According to ML-r2SCAN+rVV10, Mo(110) in contact with HfGeO4(001) (scheelite structure) (remark: this method failed a lab check) has a work of interfacial separation per unit area of 2.24 J m⁻².